Estimates, from a fitted model

For each compound: ML-estimated coefficient of thermal conductivity [W/(m K)]; ML-estimated shear modulus [GPa]
Ca2MnCuSO3: 2.59 50
Cs6PbSe4: 0.426 6.2
BaZrSe3 (barium zirconium selenide): 0.79 27.0
ZnY2S3.29Se0.71 (Fd-3m): 2.51 28.4
CsPrSe2: 1.55 20.6
MgAs2Sn: 5.6 23.6
BaMgSiO4 (barium magnesium orthosilicate) (Pnma, #62): 2.02 44.1
SrMg(CO3)2: 3.14 40.4
V2PdS6: 12.6 24.8
Al2Ag: 103 31.0
Na1.9Ag0.1Te: 1.28 11.5
ZrO1.9Se0.1: 4.64 85
LiLuMo2O8: 2.82 34.1
CsAgGe3I8: 0.322 7.7
YGaSe3: 1.30 21.6
EuZn3Ga6Ge3Se19: 1.11 20.6
Co5O12Yb3: 6.2 80
Li12CsMg2Br17: 0.66 11.6
SrLa2F8: 2.39 38.0
CuCo1.71Ge0.29S4: 3.90 44.0
Re0.94Mo0.06C (Fm-3m, #225): 31.3 229
MgGeAs2 (magnesium germanium arsenide): 8.4 27.4
Zr0.56Y0.44O1.926: 2.40 91
Gd3Zr3Cu3S3O4: 4.01 63
TlSb3Se5: 0.64 14.0
RbYF4: 2.52 22.7
PrOF (P4/nmm, #129): 4.58 56
Eu6Cl7: 1.51 15.5
CaCo2S4: 3.72 36.6
K2Ag2SiS4: 0.55 12.2
FeCuAs6Se11: 1.59 15.1
KY(MoO4)2: 3.06 25.7